Surrogate-model predictions

| compound | space group | case | theory | remark | result |
|---|---|---|---|---|---|
| HfO2 | Pca21 | extra, interstitial Co atom paired with an O_i interstitial | ML-HSE06 | - | pair binding energy (Co_i(+1) + O_i(-2) → Co_i–O_i(-1)) 0.69 eV |
| fluorite CaF2 | - | Au_i(+1) | ML-estimated r2SCAN | - | activation energy for migration 1.34 eV |
| zircon (ZrSiO₄) | - | Mo atom occupying a Zr lattice site adjacent to interstitial vanadium | surrogate hybrid DFT (HSE06) | - | pair binding energy (Mo_Zr²⁺ + vanadiumᵢ²⁺ → (Mo_Zr–vanadiumᵢ)⁴⁺, positive means attraction) -1.06 eV |
| wurtzite AlN | P63mc | Si occupying one N site immediately neighbouring a single P atom replacing Al | surrogate HSE06 | - | energy lowering upon pairing, P_Al(+2) + Si_N(-1) → P_Al–Si_N(+1) 2.82 eV |
| Hf0.5Zr0.5O2 in hafnia's polar orthorhombic form, with Hf and Zr in alternate (001) planes | - | 1NN complex of a single Co interstitial with Sc occupying one Hf site | ML-estimated HSE06 | - | energy released by the reaction Sc_Hf(-1) + Co_i(0) → Sc_Hf–Co_i(-1) 0.22 eV |
| monoclinic ZrO2 | - | N replacing an O atom next to substitutional P on the O sublattice | ML-predicted HSE06 | shallow levels aren't counted | +2/+1 thermodynamic level below the CBM 2.16 eV |
| cubic Y2O3 | Ia-3 | I on O's site next to interstitial Li | estimated HSE06 | - | association energy for I_O(-1) + Li_i(+1) → I_O–Li_i(0) 0.66 eV |
| diamond | - | nitrogen at a carbon site next to oxygen at a carbon site | surrogate HSE06 | - | Fermi-level-dependent binding energy at mid-gap 2.95 eV |
| SiGe, ordered as zinc blende (the real alloy is random) | - | extra, interstitial C atom next to a Li interstitial | ML-predicted HSE06 | - | binding energy (positive if they attract) (C_i(-2) + Li_i(+1) → C_i–Li_i(-1)) 1.42 eV |
| bixbyite Sc2O3 | - | V_Sc defect with substitutional Al on the Sc site as its nearest neighbour | estimated HSE06 | shallow levels aren't counted | +1/0 ionization level above the VBM 1.04 eV |
| α-quartz SiO2 | P3221 | nearest-neighbor pair of an extra, interstitial nitrogen atom and substitutional selenium on the oxygen sublattice | estimated HSE06 | - | fixed-charge binding energy (q = -1) 0.24 eV |
| hexagonal GaN | - | complex of hafnium in place of one gallium atom and iodine substituting for nitrogen | surrogate HSE06 | - | binding energy at E_F = the valence band's top -1 eV |
| silicon | - | substitutional Y on the Si sublattice beside C substituting for Si | ML-HSE06 | - | binding energy (positive if they attract) (C_Si(0) + Y_Si(+1) → C_Si–Y_Si(+1)) 1.09 eV |
| bulk 2H-MoS2 | - | +4 state of interstitially diffusing W | ML-r2SCAN | - | hopping barrier for long-range diffusion 1.44 eV |
| hafnon, HfSiO4 | - | nearest-neighbor pair of substitutional Mo on the Si sublattice and a C_O substitution | ML-HSE06 | shallow levels aren't counted | energy of the +1/0 transition above the valence band top 2.75 eV |
| zinc-blende ZnSe | - | Cl_Se-Si_Zn pair | estimated HSE06 | shallow levels aren't counted | transition level below conduction band (+3/+1) 1.21 eV |
| corundum (Al2O3) | - | Sc on Al's site next to a vacancy of O | surrogate HSE06 | - | defect-pair binding energy for Sc_Al(0) + v_O(+2) → Sc_Al–v_O(+2) 0.36 eV |
| ZnO | - | interstitial Ge atom carrying total charge 0, wurtzite | surrogate r2SCAN | - | migration energy 0.85 eV |
| 4H-SiC | - | nearest-neighbour pair of the Cl interstitial and the Li interstitial | ML-HSE06 | - | charge-conserving binding energy for Cl_i(-1) + Li_i(+1) → Cl_i–Li_i(0) 1.18 eV |
| InGaZnO4 | P2/m | Sr at a site normally held by Zn and one Be atom in place of a host Zn atom side by side, an ordered alloy | surrogate HSE06 | - | neutral-state association energy 0.32 eV |
| diamond-cubic Ge | - | In on Ge's site next to interstitial K | ML-HSE06 | - | binding energy (positive if they attract) (between neutral defects) 1.18 eV |
| In0.5Ga0.5As, with In and Ga in alternate (001) planes (the real alloy is mostly random) | - | Nb_i in charge state 0 | ML-HSE06 | - | migration barrier 0.95 eV |
| bixbyite In2O3 | Ia-3 | complex of a Nb_In substitution and P replacing an O atom | ML-estimated HSE06 | - | binding energy (positive if they attract) (Nb_In(+2) + P_O(+3) → Nb_In–P_O(+5)) -1.47 eV |
| titanium(IV) carbide | Fm-3m | vacancy-mediated vanadium diffusion on the C sublattice, rock-salt | estimated r²SCAN | - | migration barrier 4.59 eV |